AcSnF7 in P2_1
functional: ML-HSE06
predicted band gap E_g: 7.5 eV

ordered Ba0.5Ca0.5Au in Pbam, (110) slab
functional: ML-r²SCAN
work function: 2.7 eV

Sr6TiO8 in Fm-3m, N_O defect
functional: ML-r²SCAN with HSE06 band edges
remark: further charges may be stable
E(0/+1) - E_VBM: 1.6 eV

Tl2NiO4 in I4_1/amd, (001) slab
functional: an ML model of the study of adsorption in HSE06 (starting from r²SCAN's structures)
E_ad of H using HSE06: -1.5 eV